Values estimated by a neural network for real and hypothetical materials

Crystal	Symmetry	System	Functional	Remark	Result
NdYB$_2$N$_4$	P2$_1$/c	$\mathrm{B_{Y}}$	ML-HSE06 hybrid DFT	further charges may be stable; 4f levels left out	transition level ε(+/0) measured from the VBM 0.28 eV
Mg3Cd3Ag4S8	P-4m2	temperature: 300	ML-r²SCAN+rVV10	-	direction-averaged phonon thermal conductivity of the isotopically pure crystal at 300 K from the Boltzmann transport equation with r2SCAN 0.86 W m⁻¹ K⁻¹
ZnS	P63mc	S on Zn's site	ML-DD-RSH-CAM	further charges may be stable	transition level ε(+/0) measured from the VBM 1.12 eV
Pnma CaSc$_2$O$_4$(100) on top of R$\bar{3}$c Al$_2$O$_3$(0001)	-	-	ML-r²SCAN+rVV10	this method failed a lab check	work of separation per unit area 2.13 J m-2
Mg$_3$SbS$_4$	P6$_3$/mmc	-	ML-HSE06+D3	-	E$_{form}$ -1.21 eV per atom
V$_2$O$_5$	Pnma	$\mathrm{Mo_{V}}$	ML-HSE06 hybrid DFT	further charges may be stable	transition level ε(+/0) measured from the VBM 2.69 eV
Rb2AgFeAs2	Ibam	-	ML-r2SCAN meta-GGA	-	ε$_∞$ (r2SCAN) 9.7
TaAu$_3$	Pmmn	-	ML-PBEsol+SOC	-	electron-phonon resistivity at 300 K 36.0 uOhm cm
Fm$\bar{3}$m Li$_2$Se(111) deposited on P$\bar{4}$2$_1$m BaTe$_3$(100)	-	-	ML-r²SCAN+rVV10 with HSE06 band edges	-	band offset VBM(Li$_2$Se) − VBM(BaTe$_3$) 0.33 eV
Rb$_6$Ta$_2$CuCl$_{14}$	Pbca	-	ML-r²SCAN+rVV10	without LO-TO splitting	ω$_{max}$(Γ) 342 cm-1
a-SiLaON (27.1 at.% Si, 10 at.% La, 50.3 at.% O and 12.6 at.% N)	-	-	ML-r2SCAN meta-GGA	a learned potential made the glass	formation energy -2.73 eV per atom
BiAl0.5Sc0.5O3/SrSn0.75Ti0.25O3 on LSAT(001)	-	-	an ML model of a dielectric-dependent hybrid+SOC	this method failed a lab check	band offset CBM(SrSn$_{0.75}$Ti$_{0.25}$O$_3$) − CBM(BiAl$_{0.5}$Sc$_{0.5}$O$_3$) 0.88 eV